ML estimates for real and hypothetical materials.

[ML-r²SCAN] amorphous SiO2/HfO2 with an oxide layer of 75% Nb and 25% Th (remark: a learned potential made the glass; this method failed a lab check; the HfO2 is largely crystalline): shift in threshold voltage = -0.201 V
[ML-r²SCAN] trigonal Al2BaSi2O8 in P-3c1, no. 165 (remark: without LO-TO splitting): maximum zone-center phonon frequency (no LO-TO splitting) = 1139 cm-1
[ML-r2SCAN+rVV10] trigonal NiSiSb2 in P3_1, no. 144: ΔH_f = -0.07 eV per atom
[ML-DD-RSH-CAM] triclinic IrSn2Mn3LiS7 in P1, no. 1, Sb on the Sn site (remark: further charges may be stable): (+/0) defect level above the top of the valence band = 1.40 eV